Short answer: ML-estimated melting point T_m of Ag12 As4 S13 is 825 K.

Short answer: ML-estimated band gap of KErO<sub>0.1</sub>Se<sub>1.9</sub> is 3.2 electron volts.

Short answer: ML-estimated bulk modulus of Ag3 Li1 Mo2 O6 is 128 GPa.

Short answer: ML-estimated elastic stiffness constant C12 of Ge7 Ni16 Rh6 is 135 gigapascals.

Short answer: ML-estimated transverse sound velocity of Cu1 Ge1 Te3 is 1.5 km/s.

Short answer: ML-estimated band gap of Sr3Bi2WO9 is 2.4 electron volts.

Short answer: ML-estimated phonon thermal conductivity of La<sub>0.9</sub>Ru<sub>4</sub>Ge<sub>0.48</sub>Sb<sub>11.52</sub> is 2.33 W/(m K).

Short answer: ML-estimated enthalpy of formation ΔH_f of Ba1 Ga2 O4 (Pnma) is -2.57 eV/atom.

Short answer: ML-estimated band gap of Rb0.25Li0.75H3O2 is 5.9 electron volts.

Short answer: ML-estimated shear modulus μ of Sb2 Zn1 is 19 gigapascals.

Short answer: ML-estimated Debye temperature of Fe<sub>0.35</sub>Ni<sub>0.65</sub> is 457 kelvin.

Short answer: ML-estimated band gap of Al3NaS5 is 3.5 electron volts.